Approximate values from a learned model for possibly hypothetical materials (not simulated directly)

When rhombohedral Zr<sub>7</sub>Al<sub>2</sub>CoAg<sub>2</sub>Au (space group R3m, #160) is calculated with ML-r2SCAN, the imaginary part of the dielectric constant due to interband transitions at 1.5 eV is 27.6.
When tetragonal Ba<sub>2</sub>ZnIn<sub>4</sub>Bi<sub>4</sub> (space group P4/mmm, #123) is calculated with ML-r2SCAN+rVV10, the imaginary part of the dielectric constant due to interband transitions at 1.5 eV is 27.0.